Neural-network predictions for known or invented materials (not first-principles results)

When AlYSi (space group P63/mmc) is calculated with ML-r²SCAN, the Im ε_inter at ħω = 0.5 eV is 57.

We ran ML-r²SCAN on Mg2Gd3Si3O11N (space group I-4) and found that its tensile modulus is 197 GPa.

When AsOF3 (space group P1) is calculated with ML-HSE06, the birefringence is 0.067.

When Ba2MnPtO6 (space group P-3m1) is calculated with ML-r²SCAN+U shifted to the HSE06 gap, the birefringence (λ = 589 nm) is 0.28.

We ran ML-r²SCAN on Sc3PtAg2In3 (space group P-62m) and found that its lowest plasma frequency ωp is 2.01 eV.

We ran ML-r²SCAN on Ba2AcSbO6 (space group R-3) and found that its predicted smallest same-k valence-to-conduction gap with SOC is 4.72 eV.

We ran ML-r²SCAN+rVV10 on cubic BaF2(110) on an orthorhombic SiSe2(100) substrate and found that its minimum distance across the interface d_min is 3.26 Å.

When Ga2Au2HfSc (space group P-6m2) is calculated with ML-r²SCAN, the longitudinal sound velocity vL is 4.19 km s⁻¹.